Output of a DFT surrogate (not calculations)

crystal & symmetry & system & functional & remark & ionization energy [eV] \\
\hline
Sn₄Se₇(11-1) surface & C2, #5 & - & ML-r²SCAN & - & 5.6 \\
KNdS2 & R-3m & (10-17) surface & ML-r²SCAN & 4f levels left out & 4.8 \\
Ni₃VMg₂Sb₃(021) surface & Cc, #9 & - & ML-r²SCAN & - & 4.2 \\
BaMgS2 & Pnma & (103) surface & ML-r²SCAN+rVV10 & - & 4.8 \\
HgZn2Se3 & Cc & (110) surface & ML-r²SCAN & - & 5.8 \\
CaTiN2 & P4/nmm & (001) surface & ML-r²SCAN & - & 3.2 \\
Ni₂ZnF₆(110) surface & P4₂/mnm, #136 & - & ML-r²SCAN & - & 7.4 \\
PbZn₂O₄(101) surface & Imma, #74 & - & ML-r²SCAN & - & 5.5 \\
Zn₃Sb₂(112) surface & I4₁/acd, #142 & - & ML-r²SCAN & - & 4.5 \\
Ba3BiP & P21/c & (100) surface & ML-r²SCAN+rVV10 & - & 2.7 \\
SrSi₇P₁₀(10-1) surface & P1, #1 & - & ML-r²SCAN & - & 5.0 \\
Mn₂Li₂O₅(100) surface & Aem2, #39 & - & ML-r²SCAN & - & 5.2 \\
K₄FrH₅(001) surface & C2/m, #12 & - & ML-r²SCAN+rVV10 & - & 3.4 \\
SnCdCu₂S₄(001) surface & I-42m, #121 & - & ML-r²SCAN+rVV10 & - & 5.2 \\
GaAsO₄·H₂O(010) surface & P-1, #2 & - & ML-r²SCAN & - & 7.7 \\
AlMgBO₄(100) surface & I-4, #82 & - & ML-r²SCAN+rVV10 & - & 7.3 \\
ZnN₄H₈Te(101) surface & P2₁, #4 & - & ML-r²SCAN & - & 4.7 \\
AlAgP₂S₆(11-21) surface & P-31c, #163 & - & ML-r²SCAN+rVV10 & - & 6.0 \\
Ag₉Gd₆NaCs₂Se₁₅(010) surface & Cmcm, #63 & - & ML-r²SCAN+rVV10 & - & 2.9 \\
WNa₃S₄(011) surface & Pnma, #62 & - & ML-r²SCAN & - & 3.6 \\
Ca2NCl & R-3m & (01-15) surface & ML-r²SCAN+rVV10 & - & 3.6 \\
CaO(001) surface & P4/nmm, #129 & - & ML-GGA-PBEsol & - & 4.1 \\
Cs2MgZnAs2 & Ibam & (130) surface & ML-r²SCAN+rVV10 & - & 2.5 \\
Rb4Mo3O8 & C2 & (001) surface & ML-r²SCAN+U+rVV10 & - & 1.9 \\